ML-r2SCAN+rVV10 and r2SCAN predicts that Cd3Tl2Cs18TeS14 in R3c has a dimensionless Fröhlich hole–phonon coupling constant of 8.6.
ML-r²SCAN gives Ba(SeH)F in Amm2 a dimensionless Fröhlich hole–phonon coupling constant of 4.3.
ML-r²SCAN gives the scandium aluminum oxide Sc5Al11O24 in Ccce a dimensionless Fröhlich hole–phonon coupling constant of 6.2.
ML-r²SCAN predicts that CdIn2S4 in I-4 has a dimensionless Fröhlich hole–phonon coupling constant of 1.59.
ML-r²SCAN gives NbScGe2O8 in I-4m2 a dimensionless Fröhlich hole–phonon coupling constant of 4.0.
ML-r2SCAN+rVV10 and r2SCAN gives the strontium bismuth tantalum sulfide SrBi2Ta2S9 in Cmc21 a dimensionless Fröhlich hole–phonon coupling constant of 2.14.
ML-r²SCAN predicts that Li4MoO2N2 in P-1 has a dimensionless Fröhlich hole–phonon coupling constant of 3.7.
ML-r²SCAN predicts that the lanthanum gallium oxide La2Ga4O9 in P212121 has a dimensionless Fröhlich hole–phonon coupling constant of 9.2.
ML-r²SCAN predicts that the tin aluminum fluoride SnAl2F9 in P321 has a dimensionless Fröhlich hole–phonon coupling constant of 14.2.
ML-r²SCAN gives TbO3H3 in P63/m a dimensionless Fröhlich hole–phonon coupling constant of 4.3.
ML-r²SCAN predicts that the barium silver phosphide BaAgP in P63/mmc has a dimensionless Fröhlich hole–phonon coupling constant of 0.54.
ML-r2SCAN+rVV10 and r2SCAN gives the cesium tungsten oxide Cs2WO4 in Pnma a dimensionless Fröhlich hole–phonon coupling constant of 16.5.